Task: estimate the ML-HSE result for amorphous As20Si18Ge14S48 (remark: a learned potential made the glass).
Answer: estimated gap without tail states 2.53 eV

Task: estimate the ML-r²SCAN+rVV10 with HSE06 band edges result for a film of tetragonal K2HgO2 (001) on tetragonal Ba2HfS4 (001).
Answer: valence band offset (K2HgO2 relative to Ba2HfS4) -0.70 eV

Q: What does ML-r²SCAN give for monoclinic Ba2Lu2GaAs3O4 (C2, no. 5)?
A: The modulus of elasticity in shear is 32.1 GPa.

Q: What does ML-r²SCAN give for monoclinic scandium titanium vanadium oxide (ScTiVO4) (C2, no. 5) (at 300 K)?
A: The lattice thermal conductivity κ_pure of isotopically pure material is 14.0 W m⁻¹ K⁻¹.

Q: What does ML-r²SCAN give for a (100)-oriented monoclinic CaZr(AsO4)2 surface (C2/m, no. 12)?
A: The ionization potential (IP) is 8.11 eV.

Task: estimate the ML-r²SCAN result for orthorhombic hafnium titanium germanide (Hf5Ti5Ge6) (Amm2, no. 38).
Answer: estimated bandgap 0.00 eV

Q: What does an ML model of the study of a defect (r²SCAN+rVV10, against HSE06's band edges) give for Pd on Al's site in Mn3AlAs3 (I-4m2) (remark: further charges may be stable)?
A: The defect formation energy at mid-gap under the most favorable growth conditions is 1.53 eV.

Task: estimate the ML-r²SCAN+U result for triclinic RuAs2O7 (P-1, no. 2).
Answer: CBM effective mass 6.4 mₑ

Task: estimate the ML-r²SCAN with HSE06 band edges result for AlGaN2 (10-10) with an ErPt2 overlayer (remark: this method failed a lab check; 4f levels left out).
Answer: Φ_Bn 2.32 eV

Task: estimate the ML-r²SCAN+rVV10 result for trigonal CaZn2As2 (0001) on top of cubic CdTe (110) (remark: this method failed a lab check).
Answer: W_sep 0.42 J m⁻²

Task: estimate the ML-r²SCAN result for TiSi2N4 (R-3m).
Answer: modulus of elasticity in shear 71 GPa

Task: estimate the ML-r²SCAN result for a (010)-oriented surface of orthorhombic zirconium rhodium silicide (ZrRh4Si2) (Pnma, no. 62).
Answer: workfunction 4.42 eV